Estimated by a model fitted to DFT

formula & method & remark & work of separation [J m⁻²] \\
\hline
interface between Pd(001) and N-terminated TaN(11$\bar{2}$1) (ε-TaN type) & estimated r2SCAN+rVV10 & this method has passed no lab check, and failed one on pairs that react & 3.31 \\